Machine-learning estimates:

ML-DFT-r2SCAN run on a-K–B–Sr–Al–O (20 at.% K, 12.5 at.% B, 9.5 at.% Sr, 8 at.% Al and 50.1 at.% O) (remark: a learned potential made the glass) finished: static relative permittivity = 8
ML-DFT-r2SCAN run on a-GeAsSe (atomic ratio Ge:As:Se = 13:28:59) (remark: a learned potential made the glass) finished: static relative permittivity = 10
ML-DFT-r2SCAN run on a-Hf–Y–O–N (22.3 at.% Hf, 19 at.% Y, 29.9 at.% O and 28.8 at.% N) (remark: a learned potential made the glass) finished: static relative permittivity = 22
ML-DFT-r2SCAN run on amorphous Lu87B8Fe5 oxide (remark: a learned potential made the glass) finished: static relative permittivity = 15